Estimates for ideal, clean interfaces

surrogate r²SCAN+rVV10 predicts that hexagonal Ti2AlC(0001) on top of rhombohedral CdCl2(0001) (remark: this method failed a lab check: work of separation) has a work of separation of 2.23 J/m². surrogate r²SCAN+rVV10 predicts that Fm-3m Th(110) on Pm-3m Ti3AlC(110) has a work of separation of 3.12 J/m².